Estimates for ideal, clean interfaces

formula, functional, remark, W_sep [J/m2]
F4̄3m TaRuSb (100) covered by Cmcm VB (010), ML-estimated r2SCAN+rVV10, this method failed a lab check: work of separation, 3.53
Fm-3m Ag(111) on P63/mmc Na3P(0001), ML-estimated r2SCAN+rVV10, this method failed a lab check: work of separation, 0.76